Estimates, from a fitted model

ML-estimated atomic volume [Å³]:
NdO7Rb3Si2: 16.97
YPd: 21.6
Na2Si2SrTe6: 32.4
Nb4O19Sr7: 15.13
Ca4HfPt3O12 (P-1): 11.90
Cl4H6INO5 (Cc): 14.62
BFO: 11.22
Ag8Ga3P6Rb (Pnma): 19.79
AgCl16Cr2GaNa6: 24.1
BeClF: 17.02
As0.988Ca0.012: 22.5
F6Sn2Sr: 17.17
K6N4S6Zn: 24.5
K2CdCoC6N6 (Fm-3m): 18.20
MgScZr3O8(OH): 11.29
F8K4Si: 15.77
NbSe2Tl: 23.3
AsNbO4: 13.21
AgNdS2: 22.3
Na1.16Co1.18As0.264Sb0.396O4: 12.12
In2MoO6: 12.07
Ti0.96Ga0.04O2: 10.77
Ba4Nb2V6Zn3O27: 14.24
F4Nb: 13.27